Estimated by a model fitted to DFT

Formula	Method	Work of separation [J/m²]
PbTe(100)/GaSe(0001) [P6₃/mmc] interface	ML-predicted r2SCAN+rVV10	0.28
YPt₃(110)/ScPt₃(100) interface	ML-predicted r2SCAN+rVV10	4.25
CuTe(001)/NiGe(001) interface	ML-predicted r2SCAN+rVV10	0.66
BeSe(110)/BaAl₂O₄(0001) interface	ML-predicted r2SCAN+rVV10	1.06
LuIr₂(110)/NdSe(100) interface	ML-predicted r2SCAN+rVV10	2.6
VB(010)/NbGe₂(0001) interface	ML-predicted r2SCAN+rVV10	4.45
Immm Ti3B4(001) on P63/mmc PdTe(10-10)	ML-predicted r2SCAN+rVV10	2.58
Ag₂SO₄(011)/Ge(100) interface	ML-predicted r2SCAN+rVV10	1.1